Surrogate-model predictions

monoclinic Al<sub>2</sub>O<sub>3</sub>(100) with a cubic PtP<sub>2</sub>(100) overlayer / surrogate r2SCAN+rVV10 / work of separation 0.4 J/m²
monoclinic TiS<sub>3</sub>(001) with a monoclinic ZnSiO<sub>3</sub>(110) overlayer / surrogate r2SCAN+rVV10 / work of separation 0.27 J/m²
orthorhombic Si<sub>2</sub>CN<sub>4</sub>(100) with a hexagonal V<sub>2</sub>GaC(0001) overlayer / surrogate r2SCAN+rVV10 (remark: this method failed a lab check: work of separation) / work of separation 2.84 J/m²
cubic Li(110) with a cubic Au(110) overlayer / surrogate r2SCAN+rVV10 / work of separation 2.98 J/m²
tetragonal AlInP<sub>2</sub>(112) [zincblende (110)] with a hexagonal NbN(10-11) overlayer / surrogate r2SCAN+rVV10 (remark: this method failed a lab check: work of separation) / work of separation 2.49 J/m²
cubic Na<sub>3</sub>OCl(100) with a tetragonal SrHBr(001) overlayer / surrogate r2SCAN+rVV10 / work of separation 0.22 J/m²
orthorhombic Sb<sub>2</sub>S<sub>3</sub>(100) with a cubic TiW(110) [bcc (110)] overlayer / surrogate r2SCAN+rVV10 (remark: this method failed a lab check: work of separation) / work of separation 3.06 J/m²
tetragonal Mo<sub>2</sub>N(001) with an orthorhombic ZrGe(010) overlayer / surrogate r2SCAN+rVV10 / work of separation 3.04 J/m²
tetragonal V<sub>5</sub>Si<sub>3</sub>(110) with a cubic MgAu(110) overlayer / surrogate r2SCAN+rVV10 / work of separation 2.79 J/m²
cubic Li<sub>2</sub>Te(110) with a rhombohedral TlSbTe<sub>2</sub>(11-20) overlayer / surrogate r2SCAN+rVV10 / work of separation 0.48 J/m²
monoclinic Y<sub>2</sub>SiO<sub>5</sub>(11-1) with a trigonal Mg<sub>3</sub>Sb<sub>2</sub>(01-11) overlayer / surrogate r2SCAN+rVV10 / work of separation 0.8 J/m²
trigonal La<sub>2</sub>O<sub>2</sub>Se(0001) with a cubic CaSe(100) overlayer / surrogate r2SCAN+rVV10 / work of separation 0.64 J/m²
rhombohedral AgScO<sub>2</sub>(0001) with a monoclinic La<sub>2</sub>Si<sub>2</sub>O<sub>7</sub>(011) overlayer / surrogate r2SCAN+rVV10 / work of separation 1.72 J/m²
cubic KMnF<sub>3</sub>(100) with a hexagonal MoN(10-10) overlayer / surrogate r2SCAN+rVV10 (remark: this method failed a lab check: work of separation) / work of separation 1.79 J/m²
hexagonal Ti(10-11) with a tetragonal Ti<sub>2</sub>N(110) overlayer / surrogate r2SCAN+rVV10 / work of separation 4.45 J/m²
Pm-3n Mo3Ga(111) on R-3m RbDyO2(0001) / surrogate r2SCAN+rVV10 (remark: this method failed a lab check: work of separation) / work of separation 0.54 J/m²
Al(111) in contact with rock salt-structured HfC(001) / surrogate r2SCAN+rVV10 (remark: this method has passed no lab check, and failed one on pairs that react) / work of separation 2.33 J/m²
P4/nmm HfSiS(001) on P-3m1 La2O2Se(01-11) / surrogate r2SCAN+rVV10 (remark: this method failed a lab check: work of separation) / work of separation 0.45 J/m²
Pnma HfSi(001) on Fm-3m Pb(100) / surrogate r2SCAN+rVV10 / work of separation 1.47 J/m²
tetragonal SnO(001) with a hexagonal NbN(10-10) overlayer / surrogate r2SCAN+rVV10 (remark: this method failed a lab check: work of separation) / work of separation 0.37 J/m²
Be(0001) in contact with B-ended aluminium diboride-structured YB<sub>2</sub>(0001) / surrogate r2SCAN+rVV10 (remark: this method has passed no lab check, and failed one on pairs that react) / work of separation 4.35 J/m²
orthorhombic TlF(100) with a rhombohedral B<sub>6</sub>O(01-12) overlayer / surrogate r2SCAN+rVV10 / work of separation 0.96 J/m²
tetragonal V<sub>3</sub>S(100) with a cubic HfMo<sub>2</sub>(110) overlayer / surrogate r2SCAN+rVV10 / work of separation 4.35 J/m²
W(110) on MoSi2(001) (molybdenum disilicide structure) / surrogate r2SCAN+rVV10 (remark: this method has passed no lab check, and failed one on pairs that react) / work of separation 4.83 J/m²
hexagonal Hf(10-10) with an orthorhombic Y<sub>3</sub>Ge<sub>4</sub>(001) overlayer / surrogate r2SCAN+rVV10 / work of separation 2.79 J/m²
cubic GaN(111)A with a trigonal NiTe<sub>2</sub>(0001) overlayer / surrogate r2SCAN+rVV10 (remark: this method failed a lab check: work of separation) / work of separation 1.09 J/m²
P63/mmc Cd(10-10) on Pm-3m ZrRu(100) / surrogate r2SCAN+rVV10 / work of separation 3.26 J/m²
rhombohedral Ca<sub>2</sub>Pt<sub>3</sub>O<sub>8</sub>(0001) with a hexagonal WS<sub>2</sub>(0001) overlayer / surrogate r2SCAN+rVV10 / work of separation 0.54 J/m²
cubic SrZrO<sub>3</sub>(110) with a cubic KH(110) overlayer / surrogate r2SCAN+rVV10 / work of separation 0.9 J/m²
orthorhombic TaNi<sub>3</sub>(100) with a trigonal TiTe<sub>2</sub>(0001) overlayer / surrogate r2SCAN+rVV10 / work of separation 1.72 J/m²
monoclinic ScTaO<sub>4</sub>(010) with a cubic BeS(110) overlayer / surrogate r2SCAN+rVV10 / work of separation 0.56 J/m²
I-4 Ni3P(101) on P4/mmm CuAu(101) / surrogate r2SCAN+rVV10 / work of separation 2.72 J/m²